Approximate values from a learned model.

[ML-r2SCAN with HSE06's shift] amorphous Hf20.3Zr6.3Te4Ti2.7O66.7 (remark: a learned potential made the glass; this method failed a lab check): estimated E_g (Tauc) = 4.23 eV
[ML-r2SCAN with HSE06's shift] amorphous Si31In27Al23Sn19 oxide (remark: a learned potential made the glass; this method failed a lab check): estimated E_g (Tauc) = 3.55 eV
[ML-r2SCAN with HSE06's shift] amorphous GaGeAsSe (atomic ratio Ga:Ge:As:Se = 8:25:42:25) (remark: a learned potential made the glass; this method failed a lab check): estimated E_g (Tauc) = 0.82 eV
[ML-r2SCAN with HSE06's shift] amorphous Ti83Fe13Sr4 oxide (remark: a learned potential made the glass; this method failed a lab check): estimated E_g (Tauc) = 3.97 eV
[ML-r2SCAN with HSE06's shift] amorphous Zr17.1Hf11.6La5.5O65.8 (remark: a learned potential made the glass; this method failed a lab check): estimated E_g (Tauc) = 5.23 eV
[ML-r2SCAN with HSE06's shift] amorphous Nb21.6Y14.4O41N23 (remark: a learned potential made the glass; this method failed a lab check): estimated E_g (Tauc) = 3.28 eV
[ML-r2SCAN with HSE06's shift] amorphous Ge20.3Hf7.6La6.5O65.6 (remark: a learned potential made the glass; this method failed a lab check): estimated E_g (Tauc) = 5.03 eV
[ML-r2SCAN with HSE06's shift] amorphous Ga69B31 oxynitride with 30% N (remark: a learned potential made the glass; this method failed a lab check): estimated E_g (Tauc) = 3.67 eV
[ML-r2SCAN with HSE06's shift] amorphous GaSbTeSe (atomic ratio Ga:Sb:Te:Se = 10:10:42:38) (remark: a learned potential made the glass; this method failed a lab check): estimated E_g (Tauc) = 0.75 eV
[ML-r2SCAN with HSE06's shift] amorphous Hf13.6Ti12.9Ta5.8O67.6 (remark: a learned potential made the glass; this method failed a lab check): estimated E_g (Tauc) = 4.27 eV
[ML-r2SCAN with HSE06's shift] amorphous Mg29.4Nb9.7B2.9O58 (remark: a learned potential made the glass; this method failed a lab check): estimated E_g (Tauc) = 4.52 eV
[ML-r2SCAN with HSE06's shift] amorphous ZnTeSe (atomic ratio Zn:Te:Se = 9:31:60) (remark: a learned potential made the glass; this method failed a lab check): estimated E_g (Tauc) = 0.87 eV
[ML-r2SCAN with HSE06's shift] amorphous Si28Ge23Sb27Te22 (remark: a learned potential made the glass; this method failed a lab check): estimated E_g (Tauc) = 0.43 eV
[ML-r2SCAN with HSE06's shift] amorphous Si25Al10.4Ca6.3O30.9N27.4 (remark: a learned potential made the glass; this method failed a lab check): estimated E_g (Tauc) = 5.12 eV
[ML-r2SCAN with HSE06's shift] amorphous NaSiTeS (atomic ratio Na:Si:Te:S = 17:27:43:13) (remark: a learned potential made the glass; this method failed a lab check): estimated E_g (Tauc) = 1.46 eV
[ML-r2SCAN with HSE06's shift] amorphous K49.2Sr13.1O37.7 (remark: a learned potential made the glass; this method failed a lab check): estimated E_g (Tauc) = 2.77 eV